crystal	space group	case	functional	remark	result
Mg5CuFe6	Immm	-	ML-r2SCAN meta-GGA	-	estimated energy band gap 0.00 eV
CuReSi3	Pbcn, no. 60	-	ML-r2SCAN meta-GGA	-	G 111 GPa
antifluorite Ir2P(111) grown on cubic PtAl(100)	-	-	ML-r2SCAN+rVV10	this method failed a lab check	work of separation 3.09 J/m^2
FeTl2NaF6	Fm-3m, no. 225	-	ML-HSE06 hybrid DFT	-	high-frequency dielectric constant 2.95
Rh5Pd2C3	P4/mbm, no. 127	-	ML-r2SCAN meta-GGA	-	Drude plasma frequency 4.15 eV
SnPtPd5	P4/mmm, no. 123	(111) facet	ML-r2SCAN meta-GGA	-	work function φ 4.81 eV
a-Sn0.9Ho0.1O1.95/GaN interface	-	-	ML-r2SCAN with hybrid band edges	a learned potential made the glass; this method failed a lab check; 4f levels left out	conduction band offset (barrier for electrons) -1.05 eV
C8H7CdFO6	P-1, no. 2	-	ML-r2SCAN+rVV10	without LO-TO splitting	highest-frequency Γ mode without LO–TO splitting 3465 cm^-1
SrB2O4 (strontium metaborate)	Pbcn, no. 60	(001) facet	ML-r2SCAN+rVV10	-	ionization energy 6.15 eV
amorphous Cu82Ta18	-	-	ML-r2SCAN meta-GGA	a learned potential made the glass	mass density ρm 10.89 g/cm^3
non-crystalline Si27.5La5Na3.2O64.2	-	-	ML-r2SCAN+rVV10	a learned potential made the glass	E 63 GPa
VHP2O7	P21, no. 4	-	ML-r2SCAN+U	without LO-TO splitting	highest-frequency Γ mode without LO–TO splitting 2466 cm^-1
AlP3O9 (aluminium metaphosphate)	P-1, no. 2	-	ML-r2SCAN meta-GGA	without LO-TO splitting	highest-frequency Γ mode without LO–TO splitting 1329 cm^-1
Tc5OsN3	R3m, no. 160	(Os_Tc + Tc_Os) defect complex, charge: 0	ML-r2SCAN meta-GGA	-	formation energy of a close antisite pair 0.05 eV
amorphous Ga28Si22Se50	-	-	ML-r2SCAN+D3	a learned potential made the glass	formation energy -0.38 eV/atom
Re6ErYSe7O45	Pba2, no. 32	-	ML-r2SCAN+rVV10	-	G 19.5 GPa